Surrogate-model predictions for materials that may not exist.

With ML-r2SCAN and HSE06, we obtain for tetragonal F12 Mg3 Rh2 (space group P-42_1m, #113) an electronic permittivity of 2.33.
With ML-r²SCAN, we obtain for monoclinic As14 Ba3 (space group P2_1/c, #14) (at T = 300 K) an isotopically pure lattice thermal conductivity of 0.50 W/(m K).
With ML-r²SCAN, we obtain for monoclinic Ge1 P2 Se3 Y6(100) surface (space group C2/m, #12) a work function of 2.93 eV.
Calculations on the TaNi2Ga–Si(001) interface with ML-r2SCAN with HSE06 band edges (remark: this method failed a lab check) yield an electron barrier of 0.47 eV.
Calculations on double perovskite Ba2HoTaO6(100) surface (from the bulk band edges) with ML-r²SCAN (remark: 4f levels left out) yield an ionization energy of 4.74 eV.
Calculations on triclinic Cl1 Ir1 O1 (space group P1, #1) with ML-r²SCAN yield an energy of formation of -0.69 eV/atom.
Calculations on hexagonal Hf1 Ni2 Zn3 (space group P6/mmm, #191) with ML-r²SCAN yield a plasma frequency of 4.69 eV.
With ML-r2SCAN+rVV10, we obtain for monolayer MoSSe (S side down) on NiTe2 a unrelaxed work of separation of 0.30 J/m².